Estimates, from a fitted model

For each compound: ML-estimated cell parameter a [Å]; ML-estimated shear modulus μ [GPa]
Cd3H6LiO24Se8 [R-3, no. 148] = 9.76 16.6
scandium gallium oxide (Sc3Ga5O12) [Ia-3d, no. 230] = 11.98 92
calcium zinc oxide (CaZn3O4) [P-62c, no. 190] = 5.593 37.8
BiOCl0.4Br0.6 [P4/nmm] = 3.942 26.0
lithium magnesium scandium fluoride (LiMg2ScF7) [P63/mmc, no. 194] = 5.597 38.0
osmium gold oxide (OsAu13O6) [Fm-3c, no. 226] = 8.82 13.4
Ti2.07Al2.898Ni0.832Mg0.2 [P63/mmc] = 5.360 73
Yb2Ni [I4/mcm] = 8.85 16.9